Approximate values: calculated results with some random noise added.

With the approximate r²SCAN+rVV10 with HSE06 band edges functional, the valence band step from Cs₂S₃ to PtS for orthorhombic dicesium trisulfide (010) covered by tetragonal platinum(II) sulfide (101) works out to about 0.25 eV.
With exchange and correlation described by approximate r²SCAN with HSE06 band edges, the Schottky barrier to the conduction band for Hf5Si3 on InP(001) (remark: this method failed its lab check) is -0.21 eV.
In the approximate HSE06 hybrid DFT description of B on Si's site next to Ga on Si's site in zinc-blende SiGe (F-43m, an ordered alloy) (remark: B_Si–Ga_Si(-2) can rearrange into a lower defect; B_Si(-1) can rearrange into a lower defect), the binding energy Eb (positive means attraction) for neutral defects is -0.33 eV.
For Ti on Hf's site next to interstitial N in monoclinic HfO2 (P21/c) (remark: Ti_Hf–N_i(+5) may not be converged; Ti_Hf–N_i can rearrange into a lower defect; N_i can rearrange into a lower defect), the binding energy Eb (positive means attraction) for Fermi level at the host's own trapped hole's level expected from approximate HSE06 hybrid DFT is about 1.1 eV.
The short answer is that the approximate HSE06 hybrid DFT valence band step from In₀.₅Ga₀.₅P to In₀.₅Al₀.₅P for the In₀.₅Al₀.₅P-on-In₀.₅Ga₀.₅P(001) heterointerface is -0.35 eV.
Going by approximate r2SCAN meta-GGA, the segregation energy relative to bulk silicon for C in place of Ge or Si at the interface of Si0.5Ge0.5 on Si(001) (0.84×10¹⁴ per cm²) (remark: the alloy is an ordered stand-in) should be about -0.1 eV.
As for H migration by the interstitial mechanism in YOF (R-3m, rhombohedral, charge +1), the upper bound to the energy barrier for migration in three dimensions with approximate r2SCAN meta-GGA comes out at about 1.55 eV.
